Pt0.32Pd0.68 shows an ML-estimated elastic constant c44 of around 96 gigapascals.
The reference value for the ML-estimated elastic constant C44 of SnCu2 is 42 GPa.